{"formula": "Pt2Co2Ge", "sg": "R-3m", "case": "(10-11) slab", "xc": "ML-r²SCAN", "WF [eV]": 4.85}
{"formula": "Ca4Bi3", "sg": "I-43d", "xc": "ML-r2SCAN+rVV10", "compression modulus [GPa]": 37.8}
{"formula": "Ta4Co5P5", "sg": "I-4", "xc": "ML-HSE06", "predicted bandgap energy [eV]": 1.65}
{"formula": "Pb2WO6", "sg": "P42/mnm", "case": "(001) surface, from the bulk band edges", "xc": "ML-r2SCAN+U", "IP [eV]": 5.22}
{"formula": "Cd(0001) on NaTaO3(120) (orthorhombic perovskite structure)", "xc": "ML-r2SCAN+rVV10 with HSE06 band edges", "n-type Schottky barrier height [eV]": -0.10}
{"formula": "amorphous In76Sn15Si4Fe5 oxide", "xc": "ML-r2SCAN with HSE06's shift", "remark": "a learned potential made the glass; this method failed a lab check", "predicted optical band gap (Tauc) [eV]": 2.21}
{"formula": "Fm-3m GdSb(100) on P63mc Ru7B3(0001)", "xc": "ML-r2SCAN+rVV10", "remark": "this method failed a lab check", "W_sep [J/m^2]": 3.00}
{"formula": "stack of two WSSe monolayers", "xc": "ML-r2SCAN+rVV10", "remark": "this method failed a lab check", "work of separation W_sep [J/m^2]": 0.353}